Surrogate-model predictions

Ti₆O (0001)/HoNiSb (110); ML-estimated r2SCAN+rVV10 (remark: this method failed a lab check: work of separation); work of separation (WoS): 3 J/m2
Cu₃Au (100)/Pd₄Se (110); ML-estimated r2SCAN+rVV10; work of separation (WoS): 3.5 J/m2
CuPd (110) coating on ZrN (110); ML-estimated r2SCAN+rVV10 (remark: this method has passed no lab check, and failed one on pairs that react); interfacial cleavage energy: 3.4 J/m2
NbAu₂ (101̄1)/Mo₅Si₃ (110); ML-estimated r2SCAN+rVV10; work of separation (WoS): 3.6 J/m2
Pd₄Se (110)/AlP (110); ML-estimated r2SCAN+rVV10 (remark: this method failed a lab check: work of separation); work of separation (WoS): 2.6 J/m2
CdP₂ (100)/CaHCl (001); ML-estimated r2SCAN+rVV10; work of separation (WoS): 0.3 J/m2
Co(0001) on MgAl2O4(001) (spinel structure); ML-estimated r2SCAN+rVV10 (remark: this method failed a lab check: a work of adhesion's change between two substrates); interfacial cleavage energy: 1 J/m2
Fd-3m Ag2MoO4(110) on F-43m ZnS(110); ML-estimated r2SCAN+rVV10; work of separation (WoS): 0.9 J/m2